Surrogate-model predictions

## wurtzite GaN, nearest-neighbour pair of the Co_i defect and a single As atom replacing N
ML-HSE06 results
binding energy (positive if they attract) (between neutral defects): 0.22 eV

## alpha-quartz SiO2 (P3221), complex of a C_Si substitution and a Li atom at an interstitial site
ML-estimated HSE06 results
binding energy with the Fermi level at the valence band's top: -0.51 eV

## bulk 2H-WSe2, nearest-neighbor pair of Cl on the Se site and Ag replacing a W atom
ML-HSE06 results
complex binding energy, Ag_W(0) + Cl_Se(+1) → Ag_W–Cl_Se(+1): 0.83 eV

## bixbyite Sc2O3, Ge on Sc's site next to interstitial F
ML-HSE06 results
binding energy in the neutral charge state: 3.86 eV

## hafnon (HfSiO4), substitutional Ti on the Si sublattice beside substitutional Ga on the Hf sublattice
estimated HSE06 results
binding energy, neutral complex from neutral partners: 0.51 eV

## zinc-blende InP, S_P-Ta_In complex
surrogate HSE06 results
binding energy of the pair in charge state +1: 0.32 eV

## tetragonal SrTiO3, substitutional B on the Sr sublattice beside an Al_Sr substitution
ML-estimated HSE06 results
binding energy of the pair in charge state +2: 0.23 eV

## monoclinic HfO2, Te replacing an O atom beside a Re atom occupying a Hf site
ML-predicted HSE06 results
binding energy (positive if they attract) (between neutral defects): 1.06 eV

## α-Al2O3, Ge on the Al site next to a Ni atom occupying an Al site
surrogate HSE06 results
defect-pair binding energy for Ge_Al(+1) + Ni_Al(-1) → Ge_Al–Ni_Al(0): 0.6 eV

## zinc-blende GaAs, Li on the Ga sublattice and the In_Ga substitutional defect side by side
surrogate HSE06 results
charge-neutral pair binding energy: 0.05 eV

## silicon, extra Co atom between lattice sites as a nearest neighbour of a single Mn interstitial
ML-estimated HSE06 results
binding energy with the Fermi level at mid-gap: 0.08 eV

## β-Ga2O3 (C2/m), Cl_i interstitial beside Ti at a Ga site
surrogate HSE06 results
binding energy for all-neutral constituents: 0.77 eV

## wurtzite ZnO (P63mc), substitutional Ag on the Zn sublattice paired with Cu at a Zn site
surrogate HSE06 results
defect-pair binding energy for Ag_Zn(-1) + Cu_Zn(0) → Ag_Zn–Cu_Zn(-1): 0.19 eV

## InGaZnO4 (P2/m), Li on Zn's site next to Y on In's site, an ordered alloy
ML-estimated HSE06 results
energy released by the reaction Li_Zn(+1) + Y_In(0) → Li_Zn–Y_In(+1): 0.12 eV

## Si2N2O (Cmc21), first-neighbour pair formed by the In_Si substitutional defect and a single Mn interstitial
ML-predicted HSE06 results
binding energy (positive if they attract) (In_Si(-1) + Mn_i(+1) → In_Si–Mn_i(0)): 1.17 eV

## 4H-SiC (P63mc), Be atom occupying a Si site next to Y on the C site
estimated HSE06 results
reaction energy gain for Be_Si(-1) + Y_C(+2) → Be_Si–Y_C(+1): 3.78 eV

## HfZrO4 (Pc), complex of interstitial O and one Mn atom in place of a host Hf atom at nearest-neighbour separation, an ordered alloy
estimated HSE06 results
pair binding energy at total charge +1: 0.5 eV

## cubic BN, Se substituting for N and As substituting for N on neighbouring sites
ML-estimated HSE06 results
charge-conserving binding energy for As_N(0) + Se_N(-1) → As_N–Se_N(-1): 0.33 eV

## tetragonal rutile SnO2, K_Sn-Lu_Sn pair
ML-HSE06 results
neutral binding energy: 1.47 eV

## wurtzite AlN, single Cr interstitial in the first coordination shell of Zr occupying one Al site
ML-estimated HSE06 results
complex binding energy with E_F at mid-gap: -0.2 eV

## monoclinic ZrO2, Ta substituting for Zr and a single Ta atom replacing Zr side by side
ML-HSE06 results
binding energy (positive if they attract) (Ta_Zr(0) + Ta_Zr(0) → Ta_Zr–Ta_Zr(0)): 0.16 eV

## cubic In2O3, beryllium replacing an indium atom next to carbon at an oxygen site
surrogate HSE06 results
binding energy (Fermi level at mid-gap): 4.24 eV

## CuAu-I ordered InGaAs2 (P-4m2), P occupying one In site as a nearest neighbour of the H interstitial, an ordered alloy
ML-HSE06 results
binding energy, neutral complex from neutral partners: 1.17 eV

## ZrSiO4 (I41/amd), complex of a single Li interstitial and the W_Zr substitutional defect at nearest-neighbour separation
ML-HSE06 results
fixed-charge binding energy for W_Zr(+2) + Li_i(+1) → W_Zr–Li_i(+3): -0.49 eV